Estimated by a model fitted to DFT

{"compound": "ZnTe(110) covered by AgInSe2(110)", "method": "ML-predicted r2SCAN+rVV10", "work of separation [J/m²]": 0.88}
{"compound": "InSb(100) covered by YMg(111)", "method": "ML-predicted r2SCAN+rVV10", "remark": "this method failed a lab check: work of separation", "work of separation [J/m²]": 2.53}
{"compound": "BaSnO3(110) covered by MgWO4(110)", "method": "ML-predicted r2SCAN+rVV10", "work of separation [J/m²]": 1.51}
{"compound": "P63/mmc MnBi(10-10) on I4/mmm WSi2(001)", "method": "ML-predicted r2SCAN+rVV10", "work of separation [J/m²]": 1.55}
{"compound": "P-31m Ta2N(10-10) on Fm-3m Ac(100)", "method": "ML-predicted r2SCAN+rVV10", "work of separation [J/m²]": 2.92}
{"compound": "Fm-3m Fe3Si(100) on Fd-3m Si(111)", "method": "ML-predicted r2SCAN+rVV10", "remark": "this method failed a lab check: work of separation", "work of separation [J/m²]": 3.41}
{"compound": "P21/c MoO2(010) on P63/mmc Ti3Al(0001)", "method": "ML-predicted r2SCAN+rVV10", "work of separation [J/m²]": 4.25}
{"compound": "P-6m2 WC(10-11) on I4/mmm Ba2PbO4(112)", "method": "ML-predicted r2SCAN+rVV10", "remark": "this method failed a lab check: work of separation", "work of separation [J/m²]": 3.23}